Output of a DFT surrogate:

When AgZnInF6 (R3) is calculated with ML-r²SCAN+rVV10, without spin-orbit coupling, over all directions, the effective mass of electrons is 0.48 mₑ.
When Mg2Ni2SbF11 (C2/m) is calculated with ML-r²SCAN+rVV10, the effective mass of electrons is 11.3 mₑ.
We ran ML-r²SCAN+rVV10 on HgAl2I8 (C2/c) and found that its effective mass of electrons is 1.05 mₑ.
When SrLa2Si6ON10 (P21/c) is calculated with ML-r²SCAN, the effective mass of electrons is 4.0 mₑ.
We ran ML-r²SCAN+rVV10 on NaVCl2F4 (P2/m) and found that its effective mass of electrons is 6.8 mₑ.
We ran ML-r²SCAN+rVV10 on TeP2S3O2 (P2_12_12_1) and found that its effective mass of electrons is 1.75 mₑ.
We ran ML-r²SCAN on Rb2Zn3SiP4 (C222) and found that its effective mass of electrons is 0.31 mₑ.
We ran ML-r²SCAN on Tl2PbO4 (Fd-3m) and found that its effective mass of electrons is 0.97 mₑ.
We ran ML-r²SCAN+U+rVV10 on Cs4Ca2Mn3Br14 (P2_12_12_1) and found that its effective mass of electrons is 2.74 mₑ.
We ran ML-r²SCAN+rVV10 on C12H28N2O4Pd (P-1) and found that its effective mass of electrons is 14.9 mₑ.
When Ac4N2Te3 (C2/c) is calculated with ML-r²SCAN+rVV10, the effective mass of electrons is 0.65 mₑ.
We ran ML-r²SCAN on Rb2TlPF6 (Fm-3m) and found that its effective mass of electrons is 0.71 mₑ.
We ran ML-r²SCAN+rVV10 on Al2AmBr8 (P2/c) and found that its effective mass of electrons is 0.45 mₑ.
When Sr3GdH3Se4I4 (Pbcm) is calculated with ML-r²SCAN+rVV10, the effective mass of electrons is 11.6 mₑ.
We ran ML-r²SCAN+U+rVV10 on KNa2MnBr6 (P1) and found that its effective mass of electrons is 7.7 mₑ.
We ran ML-HSE06 with spin-orbit coupling where it matters, over all directions on PbSiO4 (Pnma) and found that its effective mass of electrons is 0.41 mₑ.
When Rb2ZnTi2Se6 (P4/ncc) is calculated with ML-r²SCAN+rVV10, the effective mass of electrons is 1.95 mₑ.
We ran ML-r²SCAN on Na5Be3Hg2P5 (P2/c) and found that its effective mass of electrons is 0.49 mₑ.
When MgSiO3 (R3c) is calculated with ML-r²SCAN, the effective mass of electrons is 0.41 mₑ.
We ran ML-r²SCAN+rVV10 on C16H16Co2O3 (P-1) and found that its effective mass of electrons is 11.6 mₑ.
We ran ML-r²SCAN on Cs4B10O15(OH)4 (C2/c) and found that its effective mass of electrons is 0.58 mₑ.
When Ni16CrSi7O32 (Cm) is calculated with ML-r²SCAN+U, the effective mass of electrons is 21.4 mₑ.
We ran ML-r²SCAN on BaAgPdF6 (P1) and found that its effective mass of electrons is 7.4 mₑ.
When LiBa3TaO6 (R-3c) is calculated with ML-r²SCAN, the effective mass of electrons is 1.14 mₑ.